Surrogate-model predictions

Q: What does surrogate DFT-HSE06 give for a C–O defect pair (C_{N}–O_{i}) in gallium mononitride (remark: shallow levels aren't counted)?
A: The trap level Et − Ev (0/1−) is 1.57 eV.

Task: estimate the ML-predicted DFT-HSE06 result for a Be–Nb defect pair (Be_{Hf}–Nb_{Hf}) in monoclinic hafnium(IV) oxide (space group P21/c) (remark: shallow levels aren't counted).
Answer: trap level Et − Ev (2+/1+) 0.51 eV

Task: estimate the surrogate DFT-HSE06 result for I on O's site next to Te on O's site in α-Al2O3 (space group R-3c) (remark: shallow levels aren't counted).
Answer: trap level Et − Ev (3+/2+) 1.53 eV

Q: What does ML-estimated DFT-HSE06 give for C on O's site next to Hf on La's site in hexagonal La2O3 (space group P-3m1) (remark: shallow levels aren't counted)?
A: The trap level Et − Ev (1−/3−) is 5.19 eV.

Task: estimate the ML-estimated DFT-HSE06 result for Nb on Al's site next to S on N's site in wurtzite AlN (space group P63mc) (remark: shallow levels aren't counted).
Answer: trap level Et − Ev (0/1−) 4.87 eV

Task: estimate the ML-predicted DFT-HSE06 result for a B–Ge defect pair (B_{C}–Ge_{C}) in 4H-carborundum (space group P63mc) (remark: shallow levels aren't counted).
Answer: trap level Et − Ev (1+/0) 0.78 eV

Q: What does surrogate DFT-HSE06 give for a defect pair of K at an interstitial site and vanadium at an interstitial site in anatase titanium(IV) oxide (space group I41/amd) (remark: shallow levels aren't counted)?
A: The trap level Et − Ev (2+/1+) is 3.35 eV.

Task: estimate the estimated DFT-HSE06 result for a Zn–Cl defect pair (Zn_{Si}–Cl_{i}) in elemental silicon (remark: shallow levels aren't counted).
Answer: trap level Et − Ev (0/1−) 0.48 eV